Surrogate-model predictions

According to estimated r2SCAN+rVV10, Pnma Co2Si(100) on P4/mbm Hf3Si2(100) has an ideal work of separation (W_sep) of 6 J/m2.

At the estimated r2SCAN+rVV10 level, the Ni(111)/Zr-terminated Zr2SnC(0001) interface (remark: this method has passed no lab check, and failed one on pairs that react) shows a separation work of 4.8 J/m2.

According to estimated r2SCAN+rVV10, orthorhombic RuB2(100) grown on MAX-phase Ti2GaN(0001) has an ideal work of separation (W_sep) of 5.4 J/m2.

According to estimated r2SCAN+rVV10, cubic BaF2(111) grown on cubic ZnS(111)A has an ideal work of separation (W_sep) of 0.5 J/m2.

According to estimated r2SCAN+rVV10, Im-3m Na(110) on I4/mmm In(001) has an ideal work of separation (W_sep) of 1 J/m2.

At the estimated r2SCAN+rVV10 level, orthorhombic Zr3AlN(010) grown on trigonal Sc2C(0001) shows an ideal work of separation (W_sep) of 2.8 J/m2.

According to estimated r2SCAN+rVV10, orthorhombic Nb2C(201) grown on 6H SiC(10-10) (remark: this method failed a lab check: work of separation) has an ideal work of separation (W_sep) of 4.5 J/m2.

At the estimated r2SCAN+rVV10 level, Pnma NiSi(011) on Pna21 MgGeN2(100) (remark: this method failed a lab check: work of separation) shows an ideal work of separation (W_sep) of 3 J/m2.